Surrogate-model predictions

{"compound": "cubic TiN(100) on an orthorhombic Ag2SeO4(001) substrate", "method": "surrogate r2SCAN+rVV10", "remark": "this method failed a lab check: work of separation", "work of interfacial separation [J/m²]": 1.49}
{"compound": "orthorhombic Mg2SiO4(100) on an orthorhombic Ca2SnO4(010) substrate", "method": "surrogate r2SCAN+rVV10", "work of interfacial separation [J/m²]": 1.93}
{"compound": "hexagonal AgCoO2(0001) on a rhombohedral InF3(0001) substrate", "method": "surrogate r2SCAN+rVV10", "work of interfacial separation [J/m²]": 0.98}
{"compound": "F-43m BeS(110) on R-3 ZnPtF6(01-12)", "method": "surrogate r2SCAN+rVV10", "work of interfacial separation [J/m²]": 0.74}